Estimates from a network trained on simulations for possibly hypothetical materials (not first-principles results)

[ML-HSE06 + SOC] In0.6875Ga0.3125As0.8125P0.1875/CdS on InP(001) (remark: this method failed a lab check): valence band offset ΔE_v (positive if lower in CdS) = 1.30 eV
[ML-HSE06 + SOC] Ge0.90625Si0.09375–Si heterointerface, strained to Si0.0625Ge0.9375 (001) (remark: this method failed a lab check): valence band offset ΔE_v (positive if lower in Si) = 0.47 eV
[ML-HSE06 + SOC] AlAs0.0625Sb0.9375/In0.4375Ga0.5625As on InAs(001) (remark: this method failed a lab check): valence band offset ΔE_v (positive if lower in In0.4375Ga0.5625As) = -0.01 eV
[ML-HSE06 + SOC] In0.3125Ga0.6875As0.6875P0.3125–Al0.125Ga0.875As0.5625Sb0.4375 heterointerface, strained to GaSb (110) (remark: this method failed a lab check): valence band offset ΔE_v (positive if lower in Al0.125Ga0.875As0.5625Sb0.4375) = -0.22 eV